Machine-learning estimates, not calculations

## SiC, mobile interstitial Cu in the 0 charge state, 3C
surrogate r2SCAN results
migration barrier: 1.43 eV